Compound, Method, Valence band offset ΔE_v (positive if lower in the substrate) [eV]
hexagonal CuScO₂ (112̄0)/orthorhombic LaAsTe (101) heterojunction, ML-r²SCAN+rVV10 with HSE06 band edges, -1.6
tetragonal NbO₂ (100)/monoclinic In₆S₇ (001) heterojunction, ML-r²SCAN+rVV10 with HSE06 band edges, -0.3